1. Pd with Hf in solid solution (550 K): ML-r2SCAN meta-GGA free energy of solute segregation to grain boundaries -0.02 eV
2. K in Ni at 500 K: ML-r2SCAN meta-GGA free energy of solute segregation to grain boundaries -2.02 eV
3. Mg in hcp Co at 600 K: ML-r2SCAN meta-GGA free energy of solute segregation to grain boundaries -0.46 eV
4. In in Ni at 650 K: ML-r2SCAN meta-GGA free energy of solute segregation to grain boundaries -0.73 eV